Estimates for ideal, clean interfaces

| formula | method | remark | work of separation [J/m²] |
|---|---|---|---|
| hexagonal BaAg5(10-10) on tetragonal CoF2(101) | ML-predicted r²SCAN+rVV10 | this method failed a lab check: work of separation | 1.15 |
| cubic ScS(100) on orthorhombic BaSiN2(010) | ML-predicted r²SCAN+rVV10 | this method failed a lab check: work of separation | 0.34 |